Estimates only: a machine-learned model predicted what each named method would give, and no value below is a calculation or measurement. Some random noise has been added.

With exchange and correlation described by ML-predicted HSE, the complex binding energy (neutral pair from neutral constituents, isolated defects minus complex) for the F–Nb complex (F_Ge–Nb_i) in zinc-blende SiGe (F-43m, alloy in an ordered configuration) is 2.5 eV.
Based on ML-predicted HSE, the binding energy (positive if they attract) (between neutral defects) for Cu on Si's site next to interstitial S in diamond cubic Si (Fd-3m) is estimated at 1.80 eV.
Within ML-predicted HSE, the E<sub>b</sub> for neutral defects (isolated defects minus complex) for Te on Ge's site next to interstitial Ag in diamond-cubic Ge (Fd-3m) comes to 0.5 eV.
System: a single platinum interstitial bound to a vacant site bordered by four Si in substitutional positions in germanium; functional: ML-predicted HSE; attachment energy (one extra neutral interstitial joining a neutral cluster, positive if bound): 5.0 eV.
